CdZn3Te4 (#31), antisite Te on the Cd sublattice, in the growth that favours it most
functional: ML-r2SCAN+rVV10 with HSE06 band edges
remark: further charges may be stable
defect formation energy at mid-gap: 1.60 eV

interface between La2Ni3 and c-BN (001)
functional: ML-r2SCAN
interfacial energy: 2.81 J/m²

Ba3Tm4O9 (#146), (11-20) face, from the bulk band edges
functional: ML-HSE06
remark: 4f levels left out
valence band maximum below the vacuum level: 4.38 eV

LiCuF3 (#67)
functional: ML-r2SCAN
conduction-band effective mass: 9.7 m_0